ML-r²SCAN+U+rVV10 predicts that La6O45V5Y4 [P3121, trigonal] has an electron effective mass of 24 m_e.